Surrogate-model predictions

We ran ML-estimated HSE06 on substitutional Ge on the B sublattice paired with P on the B site in bulk hexagonal BN and found that its binding energy (positive if they attract) (Fermi level at the conduction band's bottom) is 0.17 eV.
When the Na_Ga-F_i pair in wurtzite GaN is calculated with ML-HSE06 (remark: shallow levels aren't counted), the transition level for -1/-2 relative to the VBM is 1.61 eV.
When the In_Hf substitutional defect next to an extra N atom between lattice sites in monoclinic HfO2 (space group P21/c) is calculated with ML-estimated HSE06, the neutral binding energy is 2.53 eV.
We ran surrogate HSE06 on substitutional F on the O site immediately neighbouring an interstitial Co atom in ceria (CeO2) (remark: shallow levels aren't counted) and found that its thermodynamic charge transition level (+2/+1) from the valence band is 3.07 eV.
We ran ML-r²SCAN on vanadium interstitial migration in tetragonal ZrO$_{2}$ (q=+2) and found that its migration barrier is 2.53 eV.
We ran ML-HSE06 on Mn replacing a Hf atom paired with a Si_Hf substitution in Hf0.5Zr0.5O2 in hafnia's polar orthorhombic form, with Hf and Zr in alternate (001) planes and found that its neutral-state association energy is 0.33 eV.
When Sn on the Ni site paired with a Ni vacancy in NiSi2 (fluorite-type) is calculated with ML-r2SCAN, the kinetic barrier to long-range diffusion is 3.14 eV.
We ran estimated r2SCAN on Al_Si bound to a nearest-neighbour Si vacancy in C54 TiSi2 and found that its long-range migration barrier is 1.24 eV.